ML estimates for known or invented materials (not calculations).

Calculations on CrLuO4 [P2_1/c, no. 14] with ML-r²SCAN and HSE06 yield a static dielectric constant of 15.1.
Calculations on TiZnCa2O5 [Ima2, no. 46] with ML-r2SCAN meta-GGA yield a static dielectric constant of 29.5.
Calculations on Na2NpK2O7 [C2/c, no. 15] with ML-HSE06 hybrid DFT yield an estimated band gap of 3.09 eV.
Calculations on LuSi on an AlGaN2(000-1) substrate with ML-r²SCAN with HSE06 band edges (remark: this method failed a lab check) yield an electron barrier of 1.75 eV.
Calculations on the point defect V_Ir^{×} in Ir2Sc [Fd-3m, no. 227] (Ir-rich) with ML-r2SCAN meta-GGA yield a formation energy of 2.09 eV.
Calculations on Mn4LiK11O16 [I-42m, no. 121] with ML-r²SCAN+U yield a formation energy of -1.79 eV per atom.
With ML-r2SCAN meta-GGA, we obtain for Mg2Ba3Si2N6 [Cmce, no. 64] a static dielectric constant of 16.9.
Calculations on the cubic PdCu3(100)/Ruddlesden-Popper Ba2ZrS4(001) interface with ML-r²SCAN+rVV10 with HSE06 band edges (remark: this method failed a lab check) yield an electron barrier of -0.61 eV.
With ML-r²SCAN+rVV10 with HSE06 band edges, we obtain for the monoclinic CuAl(11-2)/monoclinic Y2Si2O7(010) interface (remark: this method failed a lab check) an electron barrier of 2.10 eV.
With ML-r2SCAN meta-GGA, we obtain for the (10-1) surface of Ca2NdNbO6 [Pc] a surface energy of 1.25 J/m².
Calculations on Ti3Rh5 on CdSe(000-1) with ML-r2SCAN meta-GGA yield an interface energy of 0.77 J/m².
Calculations on a dilute Cu dopant in fcc Rh with ML-r2SCAN meta-GGA yield a heat of solution from its element of 0.30 eV.
Calculations on the point defect P_S in SnInCuS4 [P4_322, no. 95] (in the growth that favours it most) with ML-r²SCAN+rVV10 with HSE06 band edges (remark: further charges may be stable) yield a formation energy with Fermi level in mid gap of 1.37 eV.
With ML-r²SCAN+rVV10, we obtain for the (40-1) face of SnO2 [C2/m, no. 12] an ionization potential of 7.65 eV.
Calculations on Cr2Mn3Li8F20 [I-43m, no. 217] with ML-HSE06 hybrid DFT yield a formation energy of -3.02 eV per atom.
With ML-HSE06 hybrid DFT, we obtain for NaKMg3S4 [P3m1] an estimated band gap of 3.62 eV.
With ML-r2SCAN meta-GGA, we obtain for Ti3Al on amorphous HfSiO4 with 2 O/nm² between them (remark: a learned potential made the glass) a unrelaxed work of separation of 2.47 J/m².
With ML-DD-r²SCANH, we obtain for AcSbO3 [P2_1/m, no. 11] an estimated band gap of 3.67 eV.
Calculations on amorphous 44.8SnO2–33.9SiO2–15.2In2O3–6.1Ga2O3 (mol%) with ML-r²SCAN with HSE06's shift (remark: a learned potential made the glass; this method failed a lab check) yield an estimated Tauc gap of 3.00 eV.
Calculations on the (21-31) surface of ErBeAl [P63mc] with ML-r2SCAN meta-GGA yield a work function of 3.63 eV.
Calculations on WInCoO6 [P312, no. 149] with ML-r²SCAN+U yield a static dielectric constant of 20.8.
Calculations on Sn4Pt2Ni [R-3m, no. 166] with ML-r2SCAN meta-GGA yield a plasma frequency of 5.92 eV.
With ML-r²SCAN+rVV10, we obtain for Ti4AlC2S [P-6m2] a bulk modulus of 167 GPa.
Calculations on the (201) face of Zn2Au6Cu [P4_2/mnm, no. 136] with ML-r2SCAN meta-GGA yield a surface energy of 0.98 J/m².
Calculations on Lu2PH2 [P-3m1, no. 164] with ML-r²SCAN+rVV10 yield a bulk modulus of 97 GPa.
Calculations on CaNi6Rh8O19 [Fd-3m] with ML-r²SCAN, quasi-harmonic to first order yield a mean linear thermal expansion at 300 K by r2SCAN of 5.7 10⁻⁶/K.
With ML-r2SCAN meta-GGA, we obtain for the Cu host with N solute at T = 450 K a free energy of segregation to grain boundaries of -0.66 eV.
With ML-r²SCAN+rVV10, we obtain for amorphous Mo27In27C25Zn21 oxide (remark: a learned potential made the glass) a density of 5.33 g/cm³.
With ML-r²SCAN+rVV10 with HSE06 band edges, we obtain for ML PdSe2 supported on Hf(0001) (remark: this method failed a lab check) an electron barrier of 1.20 eV.
Calculations on crystalline Ti3Os on amorphous Al2O3 with 7 O/nm² between them with ML-r2SCAN meta-GGA (remark: a learned potential made the glass) yield a unrelaxed work of separation of 2.90 J/m².
Calculations on the point defect F_O in CsSmC2O6 [C2/c, no. 15] with ML-r²SCAN with HSE06 band edges (remark: further charges may be stable; 4f levels left out) yield a transition level above valence band (+1/0) of 3.55 eV.
Calculations on the (10-14) face of ZnBaF6 [R-3m, no. 166] (from the bulk band edges) with ML-r²SCAN+U yield an ionization potential of 8.65 eV.